Machine-learning estimates, not calculations

| Compound | Space group | Case | Theory | Remark | Result |
|---|---|---|---|---|---|
| quartz-type GeO2 | - | Ba_i(+2) | ML-estimated r2SCAN | - | migration barrier 0.45 eV |
| 4H-SiC | - | Na_Si substitutional defect next to a single Cu interstitial | surrogate HSE06 | shallow levels aren't counted | ε(0/-1) referenced to the valence band edge 1.05 eV |
| BAs | F-43m | Ti_B–V_B complex, q = +1, zinc-blende | ML-predicted r2SCAN | - | migration energy 4.08 eV |
| MgO | Fm-3m | interstitial Ge atom, q = +4, rock-salt | ML-HSE06 | - | long-range migration barrier 2.37 eV |